Machine-learning estimates, not calculations

Pm-3m LaZn(110) on P4/nmm PrOCl(001) by ML-r2SCAN+rVV10 (remark: this method failed a lab check: work of separation) → work of separation 0.53 J/m^2
orthorhombic NiSb2(010)/trigonal CaCd2As2(0001) interface by ML-r2SCAN+rVV10 (remark: this method failed a lab check: work of separation) → work of separation 0.75 J/m^2